ML-DFT (r2SCAN) predicts that intermetallic La5Ni4Au (P4/mmm) has an interband part of Im ε(ω) at a photon energy of 3 eV of 12. ML-DFT (r2SCAN) predicts that As2 Cd1 La2 Mn1 O2 (P-4m2) has a phonon free energy F_ph(600 K) of -149 meV atom⁻¹. ML-r²SCAN+rVV10 gives C14H14CuO8 (P-1) a ∂E_g/∂p of -24 meV/GPa. ML-DFT (r2SCAN) gives Br2CaInSi2 (Ibam) a total solar absorptance of an opaque surface of 65 %. ML-DFT (r2SCAN) gives intermetallic YZrAu2 (Amm2) a DOS at E_F of 0.7 per eV per atom. ML-DFT (r2SCAN) predicts that Y21Sc7Sn2P36 (yttrium scandium tin phosphide) (R3m) has an optical reflectivity R at 650 nm of 39 %. ML-DFT (r2SCAN) gives RhAuRuGe (rhodium gold ruthenium germanide) (F-43m) a B/G ratio of 4.4. ML-r²SCAN+rVV10 gives a film of cubic InTe(100) on tetragonal FePt(100), fit 3 a shortest nearest-neighbour distance across the interface of 2.7 Å. ML-DFT (r2SCAN) predicts that SrMn2SbAs (I4mm) has a FM stabilisation energy against the most favourable competing order of -344 meV per magnetic atom. ML-DFT (r2SCAN) gives intermetallic BaAgInZn2 (I4mm) a total solar absorptance of an opaque surface of 34 %. ML-r²SCAN+rVV10 and r²SCAN gives Ga2 Se2 Te2 Zn1 (P1) a hole polaron effective mass of 0.4 m₀. ML-hybrid DFT (HSE06) gives Al2GaAs3 (Imm2) a predicted minimum direct band gap of 2.1 eV.